A fitted model's guesses for real and hypothetical materials (not calculations):

ML-DFT-r2SCAN predicts that orthorhombic Sc₂Mn (#69) has an unscreened plasma frequency of 2.29 eV.

ML-r2SCAN+rVV10 gives tetragonal GaH₂C₂I (#122) a formation energy of -0.15 eV atom⁻¹.

ML-DFT-r2SCAN gives orthorhombic VMoNiPt (#47) an unscreened plasma frequency of 5.32 eV.

ML-DFT-r2SCAN gives cubic Ca₂TiNbO₆(111) (#225) a work function of 3.07 eV.

ML-r2SCAN on a learned potential's paths gives Va(Y) migration in rhombohedral Y₂TeS (#160) (path: the easiest) a diffusion energy barrier of 2.01 eV.

ML-DFT-r2SCAN predicts that triclinic Zn₃Ge₁₁Pb₆Se₂S₁₈ (#2) has an isotopically pure average lattice thermal conductivity at 300 K (r2SCAN, BTE) of 0.95 W m⁻¹ K⁻¹.

ML-r2SCAN+rVV10 gives Ba/Zr site exchange in orthorhombic ZrBaS₃ (#62) (charge: 0) a formation energy of a pair of neighbouring anti-site defects of 3.65 eV.

ML-r2SCAN with HSE06's shift gives a-In₇Si₁₁Te₆₇Se₁₅ (remark: a learned potential made the glass; this method failed a lab check) an estimated Tauc bandgap E_g of 0.75 eV.